crystal & method & remark & CBO (second layer − the first layer) [eV] \\
\hline
KTaO3/YSc0.5Lu0.5O3 on SrTiO3(001) & an ML model of a dielectric-dependent hybrid+SOC & this method failed a lab check & 3.4 \\